README: all listed values are machine-learned estimates of what the stated method would give and should not be cited as calculations or measurements. Some random noise has been added.

With surrogate HSE06, the pair binding energy (energy of the isolated neutral defects minus that of the neutral pair) for a single Ba atom replacing Ge and vanadium at a site normally held by Ge side by side in Ge is 2.21 eV.
According to surrogate HSE06, the binding energy of the added interstitial for a complex of one vacancy and two Mg on adjoining lattice sites in silicon with a single W interstitial attached (remark: all defects neutral) equals 2.85 eV.
Surrogate HSE06 pairwise binding energy for a single Ba atom replacing Ge with substitutional S on the Ge site as its nearest neighbour in SiGe (F-43m) (remark: all defects neutral): 2.6 eV.
The surrogate HSE06 functional places the association energy (energy released on pairing, with all species neutral) for the Co interstitial and substitutional Zr on the Ge site side by side in Ge at 1.9 eV.
In the case of P at a site normally held by Ge and the Cu interstitial on neighbouring sites in Ge, the neutral-pair binding energy from surrogate HSE06 is 0.59 eV.
The surrogate HSE06 data give the neutral-state binding energy for an interstitial Co atom paired with a single Nb interstitial at nearest-neighbour distance in Si (Fd-3m) as about 1.6 eV.
The surrogate HSE06 number for the interstitial binding energy (relative to the existing neutral cluster and a distant neutral interstitial, positive if bound) of the Ag interstitial bound to a complex of one vacancy and three Zn on adjoining lattice sites in Si is 3.3 eV.
For a system consisting of Ag at an interstitial site added to a vacant site bordered by three Te in substitutional positions in Si (Fd-3m), the surrogate HSE06 sequential binding energy (energy with which the preformed neutral cluster holds one further neutral interstitial) is 2.3 eV.
For the overall binding energy of a vacancy with four Te on neighbouring lattice sites in silicon (remark: all defects neutral), surrogate HSE06 yields 10.87 eV.
For the Ni_Si substitutional defect next to one Be atom in place of a host Ge atom in SiGe, ordered as zinc blende (the real alloy is random), we find the surrogate HSE06 complex binding energy (sum of the two neutral formation energies minus that of the neutral pair) to be 0.3 eV.
For a substitutional Be atom next to one vanadium atom in an interstitial position in germanium, the surrogate HSE06 neutral-pair binding energy (positive when the pair is more stable than its separate neutral parts) is about 2.1 eV.
For reference, the surrogate HSE06 total complex binding energy (summed formation energies of the neutral constituents minus that of the neutral cluster) for the Sb2InV complex in Si is 4.8 eV.
With surrogate HSE06, the defect-pair binding energy (all species neutral, positive for attraction) for a pair of adjacent defects in germanium comprising the Li interstitial and Mg substituting for Ge is 1.8 eV.
We consider a monovacancy with one Al substituted in its first shell in silicon after capturing the C_i defect (remark: all defects neutral), for which the surrogate HSE06 incremental interstitial binding energy is 5.9 eV.
For the first-neighbour pair formed by a single C interstitial and Ru on the Si sublattice in Si (Fd-3m) (remark: all defects neutral), the surrogate HSE06 pairwise binding energy is 1.75 eV.
Note that the surrogate HSE06 defect-pair binding energy (all species neutral, positive for attraction) for a single vanadium interstitial directly beside substitutional Ga on the Ge site in SiGe (F-43m) is about 1.42 eV.
For the interstitial trapping energy of the Pt_i defect added to a monovacancy with two N substituted in its first shell in Si (remark: all defects neutral), surrogate HSE06 yields 3.09 eV.
